Estimates for ideal, clean interfaces

surrogate r²SCAN+rVV10 predicts that the cubic CoAl(110)/tetragonal Pb2ZrTiO6(100) [perovskite (110)] interface (remark: this method failed a lab check: work of separation) has an interface separation energy of 1.79 J m⁻². surrogate r²SCAN+rVV10 gives the hexagonal Ti2AlC(0001)/cubic Nb3Sn(110) interface an interface separation energy of 3.91 J m⁻². surrogate r²SCAN+rVV10 gives Pm-3m TiRe(110) on Cmce CoGe2(201) an interface separation energy of 4.38 J m⁻². surrogate r²SCAN+rVV10 gives the cubic HfRu(111)/orthorhombic BaSi2O5(100) interface (remark: this method failed a lab check: work of separation) an interface separation energy of 1.12 J m⁻². surrogate r²SCAN+rVV10 predicts that the trigonal Ta2N(0001)/tetragonal CoSn2(110) interface has an interface separation energy of 3.9 J m⁻². surrogate r²SCAN+rVV10 predicts that the orthorhombic CrB(111)/cubic Ac(110) interface has an interface separation energy of 2.63 J m⁻². surrogate r²SCAN+rVV10 predicts that the cubic SrHg(100)/tetragonal Gd2BiO2(103) interface has an interface separation energy of 1.5 J m⁻². surrogate r²SCAN+rVV10 gives the cubic YB6(111)/trigonal GeO2(10-10) interface (remark: this method failed a lab check: work of separation) an interface separation energy of 2.51 J m⁻². surrogate r²SCAN+rVV10 predicts that Pnma IrSi(101) on Fm-3m PbTe(100) (remark: this method failed a lab check: work of separation) has an interface separation energy of 1.12 J m⁻². surrogate r²SCAN+rVV10 gives Pnma PtGe(011) on Pm-3m Cu3Au(100) an interface separation energy of 2.49 J m⁻². surrogate r²SCAN+rVV10 gives Zn(0001) on TiSi2(010) (C54 structure) (remark: this method has passed no lab check, and failed one on pairs that react) a work of interfacial separation per unit area of 2.03 J m⁻². surrogate r²SCAN+rVV10 predicts that Fm-3m Au(111) on Pnma FeB(110) has an interface separation energy of 2.26 J m⁻². surrogate r²SCAN+rVV10 gives I4/mmm Sr4As2O(001) on P42/nmc HfO2(001) an interface separation energy of 1.2 J m⁻². surrogate r²SCAN+rVV10 predicts that Pd(111)/scheelite-type CaWO4(112) (remark: this method failed a lab check: a work of adhesion's change between two substrates) has a work of interfacial separation per unit area of 0.8 J m⁻². surrogate r²SCAN+rVV10 gives the trigonal NiTe2(0001)/trigonal MgAl2C2(0001) interface (remark: this method failed a lab check: work of separation) an interface separation energy of 0.79 J m⁻². surrogate r²SCAN+rVV10 gives the cubic Rh2P(100)/tetragonal CuBSe2(101) interface (remark: this method failed a lab check: work of separation) an interface separation energy of 2.16 J m⁻².